# Estimates from a network trained on simulations for known or invented materials (not simulated directly)

| Formula | Space group | System | Theory | Result |
|---|---|---|---|---|
| (33-1)-oriented GaSrLiO<sub>3</sub> surface | Cc, no. 9 | - | an ML model of the study of adsorption in HSE06 (starting from r2SCAN's structures) | E<sub>ads</sub> of CO (HSE06) -0.50 eV |
| CaLuAlO4 | Cmmm | (010) surface | an ML model of the study of adsorption in HSE06+D4 (starting from r2SCAN's structures) | energy of adsorption of fluorine from D4-corrected HSE06 0.88 eV |
| (0001)-oriented Al<sub>3</sub>Hf<sub>2</sub>S<sub>4</sub> surface | P6<sub>3</sub>/mmc, no. 194 | - | an ML model of the study of adsorption in HSE06+D4 (starting from r2SCAN's structures) | energy of adsorption of chlorine from D4-corrected HSE06 -1.20 eV |
| (10-2)-oriented Ag<sub>2</sub>Sb<sub>3</sub>As<sub>2</sub>P<sub>4</sub>Pd surface | C2/m, no. 12 | - | ML-RPBE | RPBE adsorption energy of O 0.20 eV |
| (100)-oriented GaCa<sub>3</sub>C surface | Pm-3m, no. 221 | - | ML-RPBE | RPBE adsorption energy of N -1.11 eV |
| (001)-oriented RhFe<sub>3</sub>Zr<sub>4</sub> surface | Pmmm, no. 47 | - | ML-RPBE | RPBE adsorption energy of H -0.75 eV |
| (111)-oriented NbHf<sub>6</sub>N<sub>8</sub> surface | Fm-3m, no. 225 | - | ML-RPBE | RPBE adsorption energy of H -1.11 eV |
| (110)-oriented Al<sub>2</sub>Cr<sub>3</sub>Ge<sub>4</sub> surface | Pnma, no. 62 | - | ML-RPBE | RPBE adsorption energy of OH -0.91 eV |
| (001)-oriented Ag<sub>6</sub>Sr surface | I4/mmm, no. 139 | - | ML-RPBE | RPBE adsorption energy of O 0.24 eV |
| (111)-oriented Sn<sub>12</sub>Mn<sub>5</sub> surface | P4/mmm, no. 123 | - | ML-DFT-r2SCAN | DFT-r2SCAN adsorption energy of atomic chlorine -1.23 eV |
| (110)-oriented Zn<sub>2</sub>GeSnP<sub>4</sub> surface | I-4, no. 82 | - | an ML model of the study of adsorption in HSE06+D4 (starting from r2SCAN's structures) | E<sub>ads</sub> of CO (HSE06+D4) -0.58 eV |
| SrRh2Al3 | C2/m | (20-1) surface | ML-RPBE | RPBE adsorption energy of Cl -2.14 eV |
| Ni2RhSi6 | Cmmm | (041) surface | ML-RPBE | RPBE adsorption energy of H -0.14 eV |
| (10-11)-oriented Be<sub>2</sub>MnB<sub>2</sub> surface | P-6m2, no. 187 | - | ML-BEEF-vdW, on RPBE's structures | E<sub>ads</sub>(H) from BEEF-vdW -0.49 eV |
| (010)-oriented Sc<sub>5</sub>NSe<sub>4</sub> surface | C2/m, no. 12 | - | an ML model of the study of adsorption in HSE06+D4 (starting from r2SCAN's structures) | E<sub>ads</sub> of CO (HSE06+D4) -1.78 eV |
| (100)-oriented Bi<sub>3</sub>Ba<sub>4</sub> surface | I-43d, no. 220 | - | ML-DFT-r2SCAN | ΔE<sub>ads</sub>(CO) at the r²SCAN level -0.67 eV |